Estimates for ideal, clean interfaces

ML-predicted r2SCAN+rVV10 run on Re (0001) [P6_3/mmc] on a RuAl (110) [Pm-3m] substrate finished: interface separation energy = 5.33 J/m²
ML-predicted r2SCAN+rVV10 run on TiW (100) [Fd-3m] [bcc (100)] on a TmIn3 (110) [Pm-3m] substrate finished: interface separation energy = 2.8 J/m²
ML-predicted r2SCAN+rVV10 run on Fd-3m MgCu2(110) on Fm-3m Au(110) finished: interface separation energy = 3.31 J/m²
ML-predicted r2SCAN+rVV10 run on Y(0001) on IrSi(011) (MnP structure) (remark: this method has passed no lab check, and failed one on pairs that react) finished: work of interfacial separation per unit area = 3.89 J/m²
ML-predicted r2SCAN+rVV10 run on TaN (10-11) [P-62m] on a HfMo2 (100) [Fd-3m] substrate finished: interface separation energy = 4.42 J/m²
ML-predicted r2SCAN+rVV10 run on Fe3Al (100) [Fm-3m] on a HoAs (100) [Fm-3m] substrate finished: interface separation energy = 2.79 J/m²
ML-predicted r2SCAN+rVV10 run on Nb3Ge (100) [Pm-3n] on a Sc2O3 (100) [Ia-3] substrate (remark: this method failed a lab check: work of separation) finished: interface separation energy = 1.94 J/m²
ML-predicted r2SCAN+rVV10 run on P6/mmm CoSn(20-21) on P63/mmc Ta3AlC2(0001) finished: interface separation energy = 3.97 J/m²
ML-predicted r2SCAN+rVV10 run on SiSe2 (100) [Ibam] on a MgTi2O5 (001) [Cmcm] substrate finished: interface separation energy = 0.23 J/m²
ML-predicted r2SCAN+rVV10 run on Pb (111) in contact with V2C (111) (ζ-Fe2N type) (remark: this method has passed no lab check, and failed one on pairs that react) finished: work of interfacial separation per unit area = 2.05 J/m²
ML-predicted r2SCAN+rVV10 run on NdZn (111) [Pm-3m] on a WB (001) [I4_1/amd] substrate finished: interface separation energy = 3.08 J/m²
ML-predicted r2SCAN+rVV10 run on P-6m2 MoP(0001) on Pm-3m YZn(111) finished: interface separation energy = 3.61 J/m²
ML-predicted r2SCAN+rVV10 run on TiNiSn (110) [F-43m] on a LaAlO3 (110) [Pm-3m] substrate finished: interface separation energy = 1.96 J/m²
ML-predicted r2SCAN+rVV10 run on CuZn(110) on B-ended VB2(0001) (aluminium diboride structure) (remark: this method has passed no lab check, and failed one on pairs that react) finished: work of interfacial separation per unit area = 3.09 J/m²
ML-predicted r2SCAN+rVV10 run on R-3m PtCoO2(11-20) on Fm-3m MnO(100) (remark: this method failed a lab check: work of separation) finished: interface separation energy = 1.67 J/m²
ML-predicted r2SCAN+rVV10 run on Fd-3m ZrMo2(100) on Fm-3m Th(100) finished: interface separation energy = 3.38 J/m²